Mg2.1Cd0.9Sb0.995Bi0.995Te0.01 | ML-estimated bulk modulus | 48 gigapascals